Q: What does ML-r2SCAN+rVV10 give for the (101) surface of ZnScIOF6 (C2/m)?
A: The ionization potential (IP) is 7.03 eV.

Q: What does ML-DFT-r2SCAN give for triclinic BaBiAgS₃ (P1̄, #2)?
A: The modulus of rigidity (G) is 19.4 GPa.